{"compound": "SrMg3Hg3Te7", "space_group": "#160", "method": "ML-r²SCAN and r²SCAN+rVV10", "electronic permittivity": 7.79}